| compound | symmetry | method | remark | result |
|---|---|---|---|---|
| Ba2MnS3 | Pnma | ML-r2SCAN+rVV10 | - | predicted band gap 1.96 eV |
| junction between LaₓBi₁₋ₓScO₃ (x = 0.5) and SrHfₓSn₁₋ₓO₃ (x = 0.25), pseudomorphic on GdScO₃(001) | - | an ML model of a dielectric-dependent hybrid with spin–orbit coupling | this method failed a lab check | hole barrier from the first layer into the second 1.53 eV |